Machine-learning estimates, not calculations

When SrBi2Ta2O9 (100) [Cmc2_1] on a GaAs (100) [F-43m] substrate is calculated with ML-r2SCAN+rVV10, the work of separation is 1.7 J m⁻². When P6/mmm TaB2(10-11) on Fm-3m RbI(110) is calculated with ML-r2SCAN+rVV10 (remark: this method failed a lab check: work of separation), the work of separation is 0.5 J m⁻². When F-43m VFeSb(110) on I-42d CuGaSe2(110) is calculated with ML-r2SCAN+rVV10, the work of separation is 2.1 J m⁻². We ran ML-r2SCAN+rVV10 on Pnma NiGe(001) on R-3m GaGeTe(0001) (remark: this method failed a lab check: work of separation) and found that its work of separation is 0.4 J m⁻². We ran ML-r2SCAN+rVV10 on ZrW2 (110) [Fd-3m] on a SrRuO3 (100) [Pnma] substrate and found that its work of separation is 4.1 J m⁻². We ran ML-r2SCAN+rVV10 on Pm-3m KMgF3(100) on Cmcm DyCl3(001) and found that its work of separation is 0.2 J m⁻². We ran ML-r2SCAN+rVV10 on CaAg (010) [Cmcm] on a BaTiO3 (100) [P4mm] substrate (remark: this method failed a lab check: work of separation) and found that its work of separation is 2.1 J m⁻². When ZrTe (10-10) [P-6m2] on a BaZnF4 (110) [Cmc2_1] substrate is calculated with ML-r2SCAN+rVV10 (remark: this method failed a lab check: work of separation), the work of separation is 0.5 J m⁻². We ran ML-r2SCAN+rVV10 on VIr3 (100) [Pm-3m] on a BeAl2O4 (101) [Pnma] substrate (remark: this method failed a lab check: work of separation) and found that its work of separation is 2.3 J m⁻². When MoN (10−10) with an Ir (111) overlayer is calculated with ML-r2SCAN+rVV10 (remark: this method has passed no lab check, and failed one on pairs that react), the work of separation is 3 J m⁻². We ran ML-r2SCAN+rVV10 on Ti5Se4 (110) [I4/m] on a CaCd2P2 (10-11) [P-3m1] substrate (remark: this method failed a lab check: work of separation) and found that its work of separation is 0.8 J m⁻². When V (110) [Im-3m] on a Cs (111) [Im-3m] substrate is calculated with ML-r2SCAN+rVV10, the work of separation is 0.7 J m⁻². We ran ML-r2SCAN+rVV10 on TbAs (100) [Fm-3m] on a CoO (100) [Fm-3m] substrate (remark: this method failed a lab check: work of separation) and found that its work of separation is 1.1 J m⁻². We ran ML-r2SCAN+rVV10 on Zr2Si (001) [I4/mcm] on a TaS3 (10-2) [P2_1/m] substrate and found that its work of separation is 3.1 J m⁻². When TiSi (001) [Pnma] on a Hf3Si2 (110) [P4/mbm] substrate is calculated with ML-r2SCAN+rVV10, the work of separation is 3.7 J m⁻². When Sb2O3 (100) with a Co (0001) overlayer is calculated with ML-r2SCAN+rVV10 (remark: this method failed a lab check: a work of adhesion's change between two substrates), the work of separation is 0.7 J m⁻².